A fitted model's guesses for known or invented materials

K2(BF4)F [#15], (11-1) surface plane by ML-DFT-r2SCAN → valence band maximum below the vacuum level 7.55 eV
LaPdPt4Al2 [#139] by ML-DFT-r2SCAN → predicted bandgap 0.00 eV
bilayer CrLiP2Se6 by ML-r²SCAN+rVV10 (remark: this method failed a lab check) → work of separation 0.249 J/m2
B5H6F3NaO7 [#11], (103) surface plane, from the bulk band edges by ML-r²SCAN+rVV10 → valence band maximum below the vacuum level 7.71 eV